ML estimates for materials that may not exist (not first-principles results)

Pt7Cu on BeTe(001) by ML-r2SCAN meta-GGA => γ<sub>int</sub> 0.04 J m-2
LaPuO<sub>3</sub>(210) slab in Pnma by ML-r2SCAN meta-GGA => surface energy σ 0.93 J m-2
Ca<sub>2</sub>MgMnSi<sub>2</sub>O<sub>10</sub> in P-1 by ML-HSE06 hybrid DFT => formation energy per atom -2.63 eV/atom
Cu (001)/SiO<sub>2</sub> (110) (rutile structure) by ML-r²SCAN+rVV10 with HSE06 band edges => n-type Schottky barrier 3.46 eV